Machine-learned estimates follow: all values approximate what the named method would give, and none is a calculation or measurement. Some random noise has been added.

The value we adopt for the ML-predicted HSE06 trapping energy (energy released when the neutral cluster binds one more neutral interstitial) of an extra Ta atom between lattice sites trapped by a cluster of four N substituted next to a vacancy in silicon is 0.60 eV.
The entry for Mg substituting for Si at the boundary between Si(001) and a film of NbRh3 (relaxed from COD 1539040) (remark: an idealized interface) records the ML-predicted r2SCAN bulk-to-interface segregation energy as -3.07 eV.
Going by ML-predicted HSE06, the defect-defect binding energy for the 1NN complex of H at a site normally held by Ge with In occupying one Ge site in germanium (remark: all defects neutral) should be 1.00 eV.
According to ML-predicted r2SCAN, the relaxed work of separation for Mg(0001) on FeB-type TiB(210) with an amount of H equivalent to 0.56 ML where the two meet (remark: not checked against measurements) equals 1.60 J/m2.
Here the neutral-pair binding energy (positive when the pair is more stable than its separate neutral parts) for a pair of adjacent defects in wurtzite GaN comprising O on the N sublattice and vanadium occupying one Ga site is given by ML-predicted HSE06 as 0.8 eV.
